Predictions of a model fitted to DFT for materials that may not exist:

Calculations on YIrGa$_6$ in P4/mmm with ML-r²SCAN yield an elastic stiffness constant C$_{13}$ of 87 GPa.

With ML-r²SCAN, we obtain for ScRu$_2$Si$_2$ in I4/mmm a ρλ product along the least favorable axis of 15 ×10⁻¹⁶ Ω m².

With ML-r²SCAN, we obtain for NbSi2Ag4Ge6Mo3 in P31m a minimum Drude plasma frequency over polarization directions of 1.8 eV.

With ML-r²SCAN, we obtain for ScPdZn$_4$Ge$_2$ in P2 an ε″ (interband, 1 eV) of 35.